Predictions of a model fitted to DFT for real and hypothetical materials (not first-principles results).

When BaCo(SiO₄)₂ (space group Cmme, #67) (temp. 300 K) is calculated with ML-r2SCAN+U, the lattice thermal conductivity (c) is 3.5 W/(m K). When BaCo₂OS₂ (space group Pmmn, #59) (temp. 300 K) is calculated with ML-r2SCAN meta-GGA, the lattice thermal conductivity (c) is 4 W/(m K). We ran ML-r2SCAN meta-GGA on Li₆MoN₄ (space group P4₂/nmc, #137) (temp. 300 K) and found that its lattice thermal conductivity (c) is 9 W/(m K). When B₃BiO₃ (space group C2/m, #12) (temp. 300 K) is calculated with ML-r2SCAN meta-GGA, the lattice thermal conductivity (c) is 4 W/(m K). We ran ML-r2SCAN+rVV10 on CuYP2Se6 (space group R3) (at 300 K) and found that its lattice thermal conductivity (c) is 0.5 W/(m K). We ran ML-r2SCAN meta-GGA on LiTbMo2O8 (space group P2/c) (at 300 K) and found that its lattice thermal conductivity (c) is 1.6 W/(m K). When CsCu₃TiSe₄ (space group P2, #3) (temp. 300 K) is calculated with ML-r2SCAN meta-GGA, the lattice thermal conductivity (c) is 0.7 W/(m K). We ran ML-r2SCAN+rVV10 on MnGeO3(SO4) (space group P-3) (at 300 K) and found that its lattice thermal conductivity (c) is 4 W/(m K).